Calculated results with some random noise added

- 4H-SiC, Mo on interstitial sites carrying total charge +1, unpaired electrons: 1: approximate r2SCAN migration barrier (within the (0 0 1) plane) 3.25 eV
- HfZrO4 (Pc), 1NN complex of C on the O sublattice with Y on the Zr sublattice, an ordered alloy: approximate HSE06 binding energy of the complex formed via C_O(-2) + Y_Zr(-1) → C_O–Y_Zr(-3) -0.89 eV
- low quartz (SiO2), C_Si-Li_i complex: approximate HSE06 (remark: C_Si–Li_i can rearrange into a lower defect; some electrons of C_Si(-2) may be the host's own; the host may rearrange around C_Si(-2); the host may rearrange around Li_i(-1)) equilibrium binding energy at the conduction band's bottom 1.65 eV
- θ-Al2O3, interstitial Mo atoms [+2], unpaired electrons: 2: approximate r2SCAN diffusion barrier (along [0 1 0]) 0.74 eV
- monoclinic HfO2, substitutional F on the O sublattice diffusing with a O vacancy, q = +1: approximate r2SCAN migration barrier (within the (1 0 0) plane) 2.84 eV
- bulk 2H-MoS2, C substituting for S next to C replacing a S atom: approximate HSE06 neutral binding energy 0.71 eV
- MgO (Fm-3m), interstitial Mn diffusion, rock-salt, charge +2, unpaired electrons: 5: approximate r2SCAN activation energy for migration (in all three dimensions) 1.01 eV
- rutile SnO2, F_O + V_O complex with charge +3: approximate HSE06 (remark: The guest and the vacancy have formal charges of one sign, so they may repel, and be kept together only by the definition) long-range migration barrier (in all three dimensions) 1.22 eV
- ZrO2 (P21/c), +2 state of interstitially diffusing Ni, monoclinic: approximate HSE06 (remark: At the highest saddle the closed shell isn't the lowest electronic state; If the spin changes on the way, to 2 unpaired electrons, the barrier in r2SCAN could be as low as 3.06 eV; If the spin changes on the way, to 2 unpaired electrons, the barrier in HSE06 could be as low as 2.79 eV) activation energy for migration (within the (1 0 0) plane) 3.71 eV
- rhombohedral LaAlO3, Mg_Al substitutional defect directly beside N on the O sublattice: approximate HSE06 thermodynamic charge transition level (+3/+2) from the valence band 1.05 eV
- sphalerite ZnTe, nearest-neighbor pair of interstitial H and a Zn vacancy: approximate HSE06 binding energy of the 0 complex 1.09 eV
- diamond-cubic Ge (Fd-3m), Al at a Ge site paired with N on the Ge site: approximate HSE06 charge-neutral pair binding energy 1.88 eV
- bixbyite In2O3, H_i-O_i pair: approximate HSE06 neutral-state association energy 0.43 eV
- wurtzite AlN, complex of Si replacing an Al atom and the Al vacancy: approximate HSE06 (remark: v_Al can rearrange into a lower defect) neutral-state association energy 5.13 eV
- SiGe, ordered as zinc blende (the real alloy is random), Sn replacing a Ge atom beside Sb replacing a Si atom: approximate HSE06 (remark: Sn_Ge(0) can rearrange into a lower defect) binding energy with pair and constituents neutral 0.43 eV
- rutile (TiO2), vacant Ti site adjacent to Nb occupying one Ti site: approximate HSE06 (remark: sensitive to the host's soft mode; the host may rearrange around Nb_Ti–v_Ti(+1)) +1/-3 charge-state transition energy above the VBM 1.17 eV
- quartz-type GeO2, Y-on-Ge substitution and N on the O sublattice on neighbouring sites: approximate HSE06 (remark: N_O–Y_Ge(+3) can rearrange into a lower defect; N_O–Y_Ge(+3) may not be converged; N_O–Y_Ge can rearrange into a lower defect; a lower state of N_O–Y_Ge(+3) may be missing; the host may rearrange around N_O(+2); Y_Ge can rearrange into a lower defect; the host may rearrange around Y_Ge(+1)) charge-conserving binding energy for N_O(+2) + Y_Ge(+1) → N_O–Y_Ge(+3) 2.41 eV
- silicon, substitutional nitrogen on the silicon sublattice paired with a silicon vacancy: approximate HSE06 transition level below conduction band (0/-1) -0.05 eV
- zinc-blende GaAs (F-43m), one As atom in place of a host Ga atom immediately neighbouring As substituting for Ga: approximate HSE06 (remark: the host may rearrange around As_Ga–As_Ga(0)) binding energy (attraction positive) for As_Ga(0) + As_Ga(0) → As_Ga–As_Ga(0) 0.64 eV
- wurtzite GaN (P63mc), single As atom replacing N with a vacancy left by a missing N atom as its nearest neighbour: approximate HSE06 +1/0 level, VBM-referenced 2.35 eV
- litharge-type SnO, In(i) carrying total charge +1: approximate HSE06 activation energy for migration (within the (0 0 1) plane) 0.71 eV
- hafnon, HfSiO4, single N atom replacing O immediately neighbouring a vacant O site: approximate HSE06 ε(-1/-3) − E_V 6.73 eV
- cubic Y2O3 (Ia-3), substitutional germanium on the yttrium sublattice next to germanium on the yttrium site: approximate HSE06 (remark: some electrons of Ge_Y–Ge_Y(-4) may be the host's own; the host may rearrange around Ge_Y–Ge_Y(-4); some electrons of Ge_Y(-3) may be the host's own) pair binding energy for a Fermi level at the conduction band's bottom -0.71 eV
- cuprite Cu2O, Ni_i [+1], unpaired electrons: 1: approximate r2SCAN kinetic barrier to long-range diffusion (in all three dimensions) 0.32 eV